# Output of a DFT surrogate for real and hypothetical materials

When Na2ReBr6 (P3m1) is calculated with ML-r²SCAN+rVV10, the electron effective mass is 4.0 m_e.